Estimated by a model fitted to DFT

Compound & Theory & Ideal work of separation [J/m²] \\
\hline
ScPt$_{3}$(110) [Pm$\bar{3}$m] on Ca(100) [Fm$\bar{3}$m] & surrogate r2SCAN+rVV10 & 3.76 \\